Estimated by a model fitted to DFT

Within ML-r2SCAN+rVV10, SrPd5(10-10)/monoclinic Al2O3(100) (remark: this method failed a lab check: work of separation) is found to have a work of interfacial separation of 0.94 J m⁻².

Within ML-r2SCAN+rVV10, TiAl3(112)/SnTe(110) (remark: this method failed a lab check: work of separation) is found to have a work of interfacial separation of 1.1 J m⁻².

Rb2Te(110)/tetragonal HfO2(001) was studied in ML-r2SCAN+rVV10, where its work of interfacial separation equals 0.51 J m⁻².

BiOI(001)/HfPdSn(100) was studied in ML-r2SCAN+rVV10, where its work of interfacial separation equals 0.7 J m⁻².

P-6m2 TaN(10-10) on R-3m PtTe(0001) was studied in ML-r2SCAN+rVV10, where its work of interfacial separation equals 0.58 J m⁻².

Ir(110)/BaSrTi2O6(110) [perovskite (100)] was studied in ML-r2SCAN+rVV10 (remark: this method failed a lab check: work of separation), where its work of interfacial separation equals 2.07 J m⁻².

Be(0001) on ZrO2(210) (polar orthorhombic hafnia structure) was studied in ML-r2SCAN+rVV10 (remark: this method failed a lab check: a work of adhesion's change between two substrates), where its work of separation (WoS) equals 1.19 J m⁻².

Within ML-r2SCAN+rVV10, Hf5Si3(10-11)/Pm(0001) is found to have a work of interfacial separation of 2.65 J m⁻².

Pm-3m YZn(111) on Pm-3m PdCu3(100) was studied in ML-r2SCAN+rVV10, where its work of interfacial separation equals 3.25 J m⁻².

Pd(111)/Co2AlSi2(11-20) was studied in ML-r2SCAN+rVV10, where its work of interfacial separation equals 4.07 J m⁻².

CaBr2(110)/hexagonal MoTe2(0001) was studied in ML-r2SCAN+rVV10, where its work of interfacial separation equals 0.21 J m⁻².

FeRh(111)/ZnO(0001)A was studied in ML-r2SCAN+rVV10 (remark: this method failed a lab check: work of separation), where its work of interfacial separation equals 3.13 J m⁻².

Within ML-r2SCAN+rVV10, Mg(10-10)/hexagonal CdS(10-10) (remark: this method failed a lab check: work of separation) is found to have a work of interfacial separation of 0.89 J m⁻².

Within ML-r2SCAN+rVV10, Ta2C(0001)/HfC(100) is found to have a work of interfacial separation of 3.63 J m⁻².

Within ML-r2SCAN+rVV10, LaMg(110)/CuGaSe2(110) (remark: this method failed a lab check: work of separation) is found to have a work of interfacial separation of 1.96 J m⁻².

Within ML-r2SCAN+rVV10, AuSn(0001)/RbHoO2(10-14) (remark: this method failed a lab check: work of separation) is found to have a work of interfacial separation of 0.8 J m⁻².

the Pb(111)–TiO2-ended cubic perovskite-type SrTiO3(001) interface was studied in ML-r2SCAN+rVV10 (remark: this method failed a lab check: a work of adhesion's change between two substrates), where its work of separation (WoS) equals 0.56 J m⁻².

Mo3Te4(10-11)/CuSe2(010) was studied in ML-r2SCAN+rVV10, where its work of interfacial separation equals 0.43 J m⁻².

TiC(100)/ZrSi2(001) was studied in ML-r2SCAN+rVV10, where its work of interfacial separation equals 2.53 J m⁻².

Fm-3m Ag(100) on I-42d MgGeAs2(110) was studied in ML-r2SCAN+rVV10 (remark: this method failed a lab check: work of separation), where its work of interfacial separation equals 1.23 J m⁻².

Pm-3m BaZrO3(100) on F-43m LuNiSb(100) was studied in ML-r2SCAN+rVV10, where its work of interfacial separation equals 1.93 J m⁻².

Within ML-r2SCAN+rVV10, CrI3(0001)/monoclinic BiVO4(010) is found to have a work of interfacial separation of 0.25 J m⁻².

Within ML-r2SCAN+rVV10, AgBr(110)/hexagonal ZnS(10-10) [4H polytype] is found to have a work of interfacial separation of 0.64 J m⁻².

Cu2MgSiS4(010)/BaTiF6(11-20) was studied in ML-r2SCAN+rVV10, where its work of interfacial separation equals 0.21 J m⁻².

LiCoO2(0001)/AlF3(10-14) was studied in ML-r2SCAN+rVV10, where its work of interfacial separation equals 0.93 J m⁻².

I-42d MgSiAs2(001) on I4/mmm Ba2ZrO4(001) was studied in ML-r2SCAN+rVV10, where its work of interfacial separation equals 1.03 J m⁻².

SmRh(100)/V5Si3(100) was studied in ML-r2SCAN+rVV10, where its work of interfacial separation equals 4.99 J m⁻².

NbAs(101)/AlN(10-10) was studied in ML-r2SCAN+rVV10 (remark: this method failed a lab check: work of separation), where its work of interfacial separation equals 1.58 J m⁻².

LaMg2(100)/InTe(100) was studied in ML-r2SCAN+rVV10, where its work of interfacial separation equals 2.06 J m⁻².

Ba2Bi2O5(100)/RbNdO2(0001) was studied in ML-r2SCAN+rVV10, where its work of interfacial separation equals 0.44 J m⁻².

Pm-3n Nb3Ge(100) on Cmcm ScGe2(010) was studied in ML-r2SCAN+rVV10, where its work of interfacial separation equals 3.47 J m⁻².

the Ga(010)–rutile-type RuO2(110) interface was studied in ML-r2SCAN+rVV10 (remark: this method has passed no lab check, and failed one on pairs that react), where its work of separation (WoS) equals 2.23 J m⁻².